{"formula": "Pr₂Ru₃Sn₅", "sg": "Ibam", "xc": "ML-r²SCAN+rVV10", "formation enthalpy [eV per atom]": -0.50}
{"formula": "amorphous Al76Se24 oxide", "xc": "ML-r²SCAN+rVV10", "remark": "a learned potential made the glass", "energy of formation ΔEf [eV per atom]": -2.68}
{"formula": "NiGe on AlN(0001)", "xc": "ML-r²SCAN with HSE06 band edges", "remark": "this method failed a lab check", "n-type Schottky barrier height [eV]": 2.59}
{"formula": "La₃ScAl₁₂Te₂₄", "sg": "Pmn2₁", "xc": "ML-r²SCANh", "remark": "without LO-TO splitting", "highest phonon wavenumber at q = 0 (without LO–TO splitting) [cm^-1]": 392}
{"formula": "Ga₂₆.₉Ti₁₂.₁O₅₃.₆N₇.₃ glass", "xc": "an ML model of a learned potential", "density (d) [g/cc]": 4.41}
{"formula": "Ti₆InNi₆Pd₃", "sg": "F4̄3m", "case": "palladium interstitial migration, path: the easiest", "xc": "ML-r²SCAN on a learned potential's paths", "migration barrier Em [eV]": 0.42}
{"formula": "AlF₃(011̄2) with a CuZn(110) overlayer", "xc": "ML-r²SCAN+rVV10 with HSE06 band edges", "n-type Schottky barrier height [eV]": 1.95}
{"formula": "Zr₅Ti₇O₂₄", "sg": "Pc", "xc": "ML-HSE06", "predicted band gap [eV]": 4.60}
{"formula": "orthorhombic BaAg₂(011)/chalcopyrite-type CuPN₂(101) interface", "xc": "ML-r²SCAN+rVV10 with HSE06 band edges", "remark": "this method failed a lab check", "n-type Schottky barrier height [eV]": 1.94}
{"formula": "MnGa₂Se₃P", "sg": "P1", "xc": "ML-r²SCAN", "mh* [m_0]": 1.40}
{"formula": "Ir₃C on an a-Al₂O₃ substrate", "xc": "ML-r²SCAN", "remark": "a learned potential made the glass", "W_sep (unrelaxed) [J/m^2]": 1.39}
{"formula": "TlBiS₂(0001) slab", "sg": "P6₃/mmc", "xc": "ML-r²SCAN", "surface formation energy [J/m^2]": 0.16}
{"formula": "LaCoInO5", "sg": "P-1", "case": "Co and In on each other's sites, charge: 0", "xc": "ML-r²SCAN+U", "energy cost of swapping two nearby atoms [eV]": 0.97}
{"formula": "BeAl₂O₄(101) with a Cd(0001) overlayer", "xc": "ML-r²SCAN+rVV10 with HSE06 band edges", "n-type Schottky barrier height [eV]": 4.30}
{"formula": "BeHgSi₂As₄(112) slab", "sg": "I4̄", "case": "from the bulk band edges", "xc": "ML-r²SCAN", "valence band maximum below the vacuum level [eV]": 5.20}
{"formula": "Cs₂Li₃ScZnF₁₀", "sg": "P4₂nm", "xc": "ML-r²SCAN", "conduction-band effective mass [m_0]": 1.40}
{"formula": "SrLa₄P₂Pd₂Rh₆", "sg": "P3", "xc": "ML-r²SCAN", "ħω_p [eV]": 2.08}
{"formula": "ordered MgTe₀.₇₅Se₀.₂₅", "sg": "Pmn2₁", "case": "Seᵢ defect", "xc": "ML-HSE06", "remark": "further charges may be stable", "(+1/0) thermodynamic transition level above the valence band edge [eV]": 0.51}
{"formula": "BaRh₂Sb₂", "sg": "C2/c", "case": "v_Rh⁰ defect, Rh-rich", "xc": "ML-r²SCAN", "energy of formation [eV]": 0.97}
{"formula": "C₁₂H₈Ca₂O₆(010) slab", "sg": "P2₁/c", "case": "from the bulk band edges", "xc": "ML-HSE06", "valence band maximum below the vacuum level [eV]": 6.42}
{"formula": "Fr₃TeF₈", "sg": "I4̄2m", "xc": "ML-r²SCAN", "formation enthalpy [eV per atom]": -2.52}
{"formula": "Na₃LaBH₄Cl₅", "sg": "C2/c", "xc": "ML-r²SCAN+rVV10", "conduction-band effective mass [m_0]": 11.5}
{"formula": "Zn₅Cl₂O₁₂(0001) slab", "sg": "R3̄", "xc": "ML-r²SCAN", "valence band maximum below the vacuum level [eV]": 7.37}
{"formula": "amorphous SiO₂/HfO₂ gate stack with 75% P–25% Po oxide dipole layer", "xc": "ML-r²SCAN", "remark": "a learned potential made the glass; this method failed a lab check; the HfO2 is largely crystalline", "gate threshold voltage shift [V]": -1.000}
{"formula": "(C₈H₁₄Ir₂)Br₂", "sg": "P1̄", "xc": "ML-r²SCAN+rVV10", "predicted band gap [eV]": 2.04}
{"formula": "Sb2Si2O7", "sg": "P-1", "xc": "ML-r²SCAN", "conduction-band effective mass [m_0]": 1.55}
{"formula": "hexagonal NbSe₂(0001)/cubic ScPdSb(110) interface", "xc": "ML-r²SCAN+rVV10 with HSE06 band edges", "remark": "this method failed a lab check", "n-type Schottky barrier height [eV]": 0.39}
{"formula": "TiFe₂Os₂Br₁₅", "sg": "P1̄", "xc": "ML-r²SCAN+U+rVV10", "shear modulus of elasticity [GPa]": 9.3}
{"formula": "WN2O7", "sg": "C2/m", "case": "(001) surface, from the bulk band edges", "xc": "ML-r²SCAN", "valence band maximum below the vacuum level [eV]": 7.80}
{"formula": "SrIrSn₂(010) slab", "sg": "Cmcm", "xc": "ML-r²SCAN+rVV10", "workfunction [eV]": 2.56}
{"formula": "amorphous SiO₂/HfO₂ gate stack with 50% Gd–50% V oxide dipole layer", "xc": "ML-r²SCAN", "remark": "a learned potential made the glass; this method failed a lab check; the HfO2 is largely crystalline", "gate threshold voltage shift [V]": -0.259}
{"formula": "Cs5ScPd3F14", "sg": "P1", "xc": "ML-HSEsol", "predicted band gap [eV]": 3.92}